Estimated by a model fitted to DFT

ML-predicted HSE06 predicts that the C_Al substitutional defect as a nearest neighbour of the Li_Al substitutional defect in α-Al2O3 has a neutral-state association energy of 5.2 eV.
ML-estimated HSE06 predicts that the P_In-Zr_In complex in bixbyite In2O3 in Ia-3 (remark: shallow levels aren't counted) has a transition level for +3/+1 relative to the VBM of 2.24 eV.
ML-HSE06 predicts that substitutional C on the N sublattice next to substitutional Y on the Ga sublattice in wurtzite GaN (remark: shallow levels aren't counted) has a ε(+3/0) − E_V of 0.31 eV.
ML-r2SCAN gives the 0 state of S_i in LiTaO3 (rhombohedral) a migration enthalpy of 0.83 eV.
surrogate HSE06 gives one Ga atom in place of a host Sr atom directly beside the As-on-Ti substitution in tetragonal SrTiO3 a binding energy, neutral complex from neutral partners of 0.66 eV.
surrogate HSE06 gives F on O's site next to interstitial Li in monoclinic HfO2 a charge-neutral pair binding energy of 0.73 eV.
ML-estimated HSE06 gives substitutional O on the Si site and Au on the Si sublattice side by side in diamond cubic Si a binding energy (positive if they attract) (Au_Si(0) + O_Si(0) → Au_Si–O_Si(0)) of 2.1 eV.
surrogate HSE06 gives a complex of the Zn-on-Si substitution and interstitial Na at nearest-neighbour separation in beta-Si3N4 a fixed-charge binding energy (q = 0) of 1 eV.
ML-predicted HSE06 gives a Ga_P substitution paired with Zr at an In site in ZB InP a defect-pair binding energy for Ga_P(-2) + Zr_In(+1) → Ga_P–Zr_In(-1) of 0.85 eV.
ML-predicted HSE06 predicts that N on Si's site next to Te on Si's site in 3C-SiC has a fixed-charge binding energy for N_Si(0) + Te_Si(+2) + e⁻ → N_Si–Te_Si(+1) of 1.1 eV.
ML-estimated HSE06 gives the Ba_Zr substitutional defect with H at an interstitial site as its nearest neighbour in monoclinic ZrO2 in P21/c a binding energy, neutral complex from neutral partners of 3.84 eV.
estimated r2SCAN gives the interstitial Zr atom carrying total charge +2 in TiO2 in I41/amd (anatase) a hopping barrier for long-range diffusion of 1.31 eV.